Surrogate-model predictions for known or invented materials.

Calculations on GaAs/GaAs0.625P0.375 on InP(001) with ML-HSE06+SOC (remark: this method failed a lab check) yield a hole barrier from the first layer into the second of 0.06 eV.
With ML-HSE06+SOC, we obtain for the In0.1875Ga0.8125As0.75P0.25–GaSb0.4375As0.5625 heterointerface, pseudomorphic on GaAs(001) (remark: this method failed a lab check) a hole barrier from the first layer into the second of -0.65 eV.
Calculations on the InAs–AlP0.5625As0.4375 heterointerface, pseudomorphic on InP(110) with ML-HSE06+SOC (remark: this method failed a lab check) yield a hole barrier from the first layer into the second of 0.71 eV.
With ML-HSE06+SOC, we obtain for the In0.4375Ga0.5625As0.75Sb0.25–In0.125Al0.625Ga0.25As0.375Sb0.625 heterointerface, pseudomorphic on InP(001) (remark: this method failed a lab check) a hole barrier from the first layer into the second of -0.01 eV.
With ML-HSE06+SOC, we obtain for the Hg0.25Mg0.75S0.5625Te0.4375–Hg0.25Zn0.75Se0.1875Te0.8125 heterointerface, pseudomorphic on GaSb(001) (remark: this method failed a lab check) a hole barrier from the first layer into the second of -0.75 eV.
With ML-HSE06+SOC, we obtain for In0.375Ga0.625As/In0.125Al0.4375Ga0.4375P on GaAs0.75P0.25(001) (remark: this method failed a lab check) a hole barrier from the first layer into the second of 0.86 eV.
Calculations on Al0.625Ga0.375P0.625Sb0.375/Al0.6875Ga0.3125As0.875P0.125 on Ge(110) with ML-HSE06+SOC (remark: this method failed a lab check) yield a hole barrier from the first layer into the second of 0.49 eV.
Calculations on the Ga0.375Fe0.625N–Ga0.1875Al0.8125N heterointerface, pseudomorphic on GaN(0001) with ML-HSE06+SOC (remark: this method failed a lab check) yield a hole barrier from the first layer into the second of 0.70 eV.